Neural-network predictions for possibly hypothetical materials

According to ML-r²SCAN+rVV10, amorphous Zr45Ti31La24 oxide (remark: a learned potential made the glass) has an E_form of -3.6 eV per atom. According to ML-r²SCAN+rVV10, amorphous BCN:H (27 at.% B, 26 at.% C, 43 at.% N and 4 at.% H, 2.925 g/cc) (remark: a learned potential made the glass) has an E_form of -0.5 eV per atom. At the ML-r²SCAN+rVV10 level, amorphous Si12Se74Te14 (remark: a learned potential made the glass) shows an E_form of -0.1 eV per atom. According to ML-r²SCAN+rVV10, amorphous AlTaH (atomic ratio Al:Ta:H = 63:17:20, 2.052 g/cc) (remark: a learned potential made the glass) has an E_form of 0.1 eV per atom.